Task: estimate the ML-r²SCAN with HSE06 band edges result for a Ti3Rh5/α-Ga2O3(0001) Schottky junction (remark: this method failed a lab check).
Answer: electron barrier 0.56 eV

Q: What does ML-r2SCAN give for dilute-limit Y incorporation in Re (P63/mmc)?
A: The heat of solution from its element is 2.71 eV.